Estimated by a model fitted to DFT

surrogate HSE06 run on monoclinic hafnium dioxide (P21/c, No. 14), Se–Zr complex (Se_O–Zr_Hf) finished: binding energy for Se_O²⁺ + Zr_Hf⁰ ⇌ (Se_O-Zr_Hf)²⁺ (energy cost of separating the pair) = 0.07 eV
ML-HSE06 run on 4H-SiC (P63mc), Pd on Si's site next to interstitial F (remark: shallow levels aren't counted) finished: (+/0) CTL above the VBM = 0.67 eV
estimated HSE06 run on monoclinic ZrO2 (P21/c), Mg on Zr's site next to Nb on Zr's site finished: binding energy for Mg_Zr²⁻ + Nb_Zr⁰ ⇌ (Mg_Zr-Nb_Zr)²⁻ (energy cost of separating the pair) = 0.11 eV